Estimates for ideal, clean interfaces

Within ML-predicted r2SCAN+rVV10, tetragonal NbAs (103) grown on tetragonal Pt2Si (112) is found to have a work of separation of 2 J/m².

C2/c Nb2O5(100) on Pnma LaGaO3(110) was studied in ML-predicted r2SCAN+rVV10, where its work of separation equals 1.6 J/m².

Within ML-predicted r2SCAN+rVV10, orthorhombic Fe3Al2Si4 (001) grown on hexagonal MoS2 (0001) (remark: this method failed a lab check: work of separation) is found to have a work of separation of 1.2 J/m².

Within ML-predicted r2SCAN+rVV10, a film of Cu (111) on NaF (001) (remark: this method failed a lab check: a work of adhesion's change between two substrates) is found to have a work of separation of 0.4 J/m².

hexagonal LaGa2 (10-12) grown on orthorhombic BaAg2 (112) was studied in ML-predicted r2SCAN+rVV10, where its work of separation equals 1.5 J/m².

Within ML-predicted r2SCAN+rVV10, orthorhombic Bi2S3 (100) grown on cubic Rb2PtCl6 (110) is found to have a work of separation of 0.2 J/m².

cubic PrMg (100) grown on orthorhombic BaI2 (100) was studied in ML-predicted r2SCAN+rVV10 (remark: this method failed a lab check: work of separation), where its work of separation equals 0.7 J/m².

Within ML-predicted r2SCAN+rVV10, a film of Na (110) on β-silicon nitride-type Si3N4 (10−10) (remark: this method failed its lab check) is found to have a work of separation of 1.2 J/m².

Within ML-predicted r2SCAN+rVV10, cubic YbIn (100) grown on hexagonal NbAu2 (11-20) is found to have a work of separation of 2.8 J/m².

P63/mmc Zr2InN(0001) on I4/mcm RbN3(001) was studied in ML-predicted r2SCAN+rVV10 (remark: this method failed a lab check: work of separation), where its work of separation equals 2.4 J/m².

Within ML-predicted r2SCAN+rVV10, I4/mcm CuAl2(110) on Pm-3m TbZn(111) is found to have a work of separation of 2.9 J/m².

cubic Au (110) grown on orthorhombic HfGe2 (001) was studied in ML-predicted r2SCAN+rVV10, where its work of separation equals 2.2 J/m².

Within ML-predicted r2SCAN+rVV10, Fm-3m Ag(100) on P213 ZrOS(100) (remark: this method failed a lab check: work of separation) is found to have a work of separation of 1.2 J/m².

Within ML-predicted r2SCAN+rVV10, P63/mmc Al5C3N(0001) on F-43m GaSb(111)A is found to have a work of separation of 0.5 J/m².

Within ML-predicted r2SCAN+rVV10, hexagonal MoP (10-10) grown on cubic Ni (100) is found to have a work of separation of 4.3 J/m².

hexagonal TaB2 (10-12) grown on cubic LiTl (100) was studied in ML-predicted r2SCAN+rVV10, where its work of separation equals 2.3 J/m².